Estimates from a network trained on simulations for materials that may not exist (not simulated directly):

| Compound | Symmetry | Case | Method | Remark | Result |
|---|---|---|---|---|---|
| MgV2O6 | #147 | H_i, in the growth that favours it most | ML-r2SCAN with HSE06 band edges | further charges may be stable | formation energy with Fermi level in mid gap -0.3 eV |
| amorphous Al35Se36Ag29 | - | - | ML-r2SCAN+rVV10 | a learned potential made the glass | Young's modulus 56 GPa |
| a-ZrO2 with a crystalline NbWC2 overlayer, with 4.5 interfacial O atoms per nm² | - | - | ML-DFT-r2SCAN | a learned potential made the glass | unrelaxed work of separation 3.1 J/m² |
| Ag3Pd7 | C2/m | (010) surface | ML-DFT-r2SCAN | - | work function 4.8 eV |
| (0 2 3) Sc3PC surface | #35 | - | ML-r2SCAN+rVV10 | - | work function 3.3 eV |
| TlPrMo2O8 | #164 | - | ML-DFT-r2SCAN | 4f levels left out | predicted band gap 4.3 eV |
| a-SiO2/(V,La)O_x/a-HfO2 (V:La = 50:50 in the interlayer) | - | - | ML-DFT-r2SCAN | a learned potential made the glass; this method failed a lab check; the HfO2 is largely crystalline | threshold shift -0.39 V |
| β-Ga1.25Al0.75O3/β-Al0.25In0.25Ga1.5O3 interface on a (001) β-Al1.5In0.5O3 substrate | - | - | an ML model of a dielectric-dependent hybrid + SOC | this method failed a lab check | hole barrier from the first layer into the second -0.1 eV |
| Ba2Ni2Zn | #166 | - | ML-r2SCAN+rVV10 | - | plasma frequency 3.3 eV |
| Ni9Sn4Pd3Pt16 | P-4m2 | - | ML-DFT-r2SCAN | - | energy of formation -0.2 eV per atom |
| RbNa2TaO4 | #161 | at 300 K | ML-r2SCAN+rVV10 | - | isotopically pure lattice thermal conductivity 1.5 W/(m K) |
| Nb | Im-3m | dilute Cr solute | ML-DFT-r2SCAN | - | heat of solution from its element 0.4 eV |
| Cr2AlC(0001) grown on PdCu3(111) | - | - | ML-r2SCAN+rVV10 | this method failed a lab check | work of separation 4.4 J/m² |
| interface between VH2 and Si(100), with segregated Te | - | - | ML-r2SCAN with HSE06 band edges | this method failed a lab check | electron barrier 0.3 eV |
| HfZr2Se3S3 | #121 | - | ML-DFT-r2SCAN | - | electronic permittivity by r2SCAN 9 |
| Al(111)/α-cristobalite-type SiO2(101) | - | - | ML-r2SCAN+rVV10 with HSE06 band edges | - | electron barrier 3.2 eV |
| RuTaS4 | #13 | neutral V_S, S-rich | ML-r2SCAN+U | - | defect formation energy 1.9 eV |
| In0.25Al0.75As0.125P0.875/Ga0.5In0.5P interface on a (001) GaP substrate | - | - | ML-HSE06 + SOC | this method failed a lab check | electron barrier from the first layer into the second 0.3 eV |
| Pt2Si(101)/tetragonal ZrO2(100) interface | - | - | ML-r2SCAN+rVV10 with HSE06 band edges | this method failed a lab check | electron barrier 2.5 eV |
| Li solute in Ag at 600 K | - | - | ML-DFT-r2SCAN | - | free energy of segregation to grain boundaries -0.1 eV |
| Mg2Si2AsP3 | C2 | - | ML-DFT-r2SCAN | - | predicted band gap 1.6 eV |
| NaTiBO4 | #82 | V_B | ML-r2SCAN with HSE06 band edges | further charges may be stable | transition level above valence band (0/-1) 2.4 eV |
| AlAs0.8125Sb0.1875/In0.375Al0.625As0.9375P0.0625 on In0.0625Al0.9375As(001) | - | - | ML-HSE06 + SOC | this method failed a lab check | electron barrier from the first layer into the second 0.2 eV |
| (0 2 -3) Ho8Cr7IrO24 surface | #2 | - | ML-r2SCAN+U | 4f levels left out | ionization potential 4.9 eV |